Machine-learning estimates for real and hypothetical materials (not simulated directly)

At the ML-r²SCAN level, NbRu2Pd in #123 shows an elastic tensor component C66 of 189 GPa.

According to ML-r²SCAN, LaCo4Zn8 in #186 has a crystallographic density Dx of 7.9 g cm⁻³.

According to ML-r²SCAN, Hf2Rh3Ga5 in #72 has a real part of the dielectric constant at a wavelength of 633 nm of 5.

At the ML-r²SCAN and PBEsol+U level, SrFe2S3 in #6 shows a maximum e33 over all directions of 0.2 C/m².